Calculated results with some random noise added

quartz (SiO2) in P3_221, no. 154, Zr-K pair (Zr_Si–K_i)
functional: approximate HSE06
remark: the host may rearrange around Zr_Si–K_i(-1); Zr_Si–K_i(-1) may not be converged; the host may rearrange around K_i(-1)
complex binding energy (Zr_Si⁰ + K_i⁻¹ ⇌ (Zr_Si-K_i)⁻¹, isolated defects minus complex): 0.16 eV